Machine-learning estimates, not calculations

We ran ML-predicted HSE06 on one B atom in place of a host Mg atom in the first coordination shell of Fe substituting for Mg in periclase (MgO) (remark: shallow levels aren't counted) and found that its energy of the +3/+2 transition above the valence band top is 0.48 eV. When the nearest-neighbour pair of substitutional In on the Al site and Fe at a site normally held by Al in α-Al2O3 is calculated with ML-estimated HSE06, the binding energy (attraction positive) for Fe_Al(-2) + In_Al(-1) → Fe_Al–In_Al(-3) is 0.13 eV. When silver at a silicon site paired with boron on the silicon site in zinc-blende SiGe (space group F-43m) (an ordered alloy) is calculated with surrogate HSE06 (remark: shallow levels aren't counted), the -1/-2 charge-state transition energy above the VBM is 0.69 eV. We ran estimated HSE06 on substitutional Zn on the Ga site as a nearest neighbour of Mn on the Ga sublattice in zinc-blende GaP and found that its binding energy (positive if they attract) (Fermi level at mid-gap) is -0.3 eV. We ran ML-r2SCAN on the interstitial Bi atom with charge +5 in LaAlO3 (rhombohedral) and found that its hopping barrier for long-range diffusion is 3 eV. When Be substituting for Sc paired with the Y-on-Sc substitution at nearest-neighbour distance in cubic Sc2O3 (space group Ia-3) is calculated with surrogate HSE06, the energy released by the reaction Be_Sc(0) + Y_Sc(0) → Be_Sc–Y_Sc(0) is 0.38 eV. We ran surrogate r2SCAN on interstitial Se carrying total charge +2 in Y2O3 (space group Ia-3) (bixbyite) and found that its activation energy for migration is 1.47 eV. When Fe on W's site next to interstitial Cr in bulk 2H-WSe2 is calculated with ML-estimated HSE06 (remark: shallow levels aren't counted), the transition level above valence band (0/-1) is 1.26 eV.